Rough figures, taken from calculations and perturbed at random

[approximate HSE06] β-Ga2O3 in C2/m, first-neighbour pair formed by substitutional Li on the Ga site and a single Sn atom replacing Ga: binding energy (positive if they attract) (Li_Ga(-1) + Sn_Ga(+1) → Li_Ga–Sn_Ga(0)) = 0.73 eV
[approximate HSE06] 4H-SiC, As on Si's site next to Cl on C's site: binding energy (positive if they attract) (As_Si(+1) + Cl_C(+1) → As_Si–Cl_C(+2)) = 1.23 eV
[approximate HSE06] β-Si3N4, B_Si-Ti_Si pair: energy of the 0/-1 transition above the valence band top = 0.45 eV
[approximate HSE06] cubic Sc2O3 in Ia-3, extra, interstitial hydrogen atom paired with a hydrogen atom at an interstitial site: binding energy for H_i(+1) + H_i(+1) → H_i–H_i(+2) = -0.39 eV
[approximate HSE06] α-quartz SiO2 in P3221, complex of an As_Si substitution and a vacancy on the O site: 0/-1 ionization level above the VBM = 5.26 eV
[approximate HSE06] Al2O3 in C2/m, palladium migration by the interstitial mechanism, θ-phase, charge 0: activation energy for migration (along [0 1 0]) = 0.16 eV
[approximate HSE06] 2H-MoS2, P on the S sublattice directly beside the C_S substitutional defect (remark: C_S–P_S(-2) has its parts in two layers): binding energy (attraction positive) for C_S(-1) + P_S(-1) → C_S–P_S(-2) = -0.19 eV
[approximate HSE06] monoclinic HfO2, nearest-neighbour pair of C occupying one O site and the O vacancy: CBM-referenced depth of ε(0/-1) = 1.27 eV
[approximate HSE06] wurtzite AlN, C occupying one N site and a vacant Al site side by side (remark: C_N–v_Al can rearrange into a lower defect): location of ε(-2/-3) above the valence band edge = 3.26 eV
[approximate HSE06] tetragonal SrTiO3, complex of F substituting for O and a V_Sr vacancy (remark: sensitive to the host's soft mode; the perfect host can distort, which the reference lacks): stabilization energy of the pair in F_O(+1) + v_Sr(-2) → F_O–v_Sr(-1) = -0.1 eV
[approximate HSE06] quartz-type GeO2, Al_Ge-Y_Ge pair (remark: Al_Ge–Y_Ge can rearrange into a lower defect; the host may rearrange around Al_Ge–Y_Ge(+2)): transition level for +2/0 relative to the VBM = -0.02 eV
[approximate HSE06] wurtzite BeO in P63mc, Be vacancy paired with a V_Be vacancy (remark: v_Be–v_Be can rearrange into a lower defect): ε(-1/-2) referenced to the valence band edge = 2.71 eV
[approximate HSE06] cubic BN, oxygen atom occupying a nitrogen site paired with a V_B vacancy: transition level above valence band (-1/-2) = 2.75 eV
[approximate HSE06] Hf0.5Zr0.5O2 in hafnia's polar orthorhombic form, with Hf and Zr in alternate (001) planes, nearest-neighbour pair of one Sc atom in place of a host Hf atom and the H_i defect: 0/-2 transition level relative to the CBM (downward) = 1.47 eV
[approximate HSE06] C in Fd-3m, substitutional Ge on the C sublattice next to substitutional O on the C sublattice: +1/0 transition level relative to the CBM (downward) = 3.3 eV
[approximate r2SCAN] rock-salt TaC, Mn on Ta moving with a neighbouring V_Ta (remark: The lowest form has the vacancy as far from the guest as the definition allows, so they may repel, and be kept together only by the definition): energy barrier for diffusion (excluding formation) (in all three dimensions) = 5.33 eV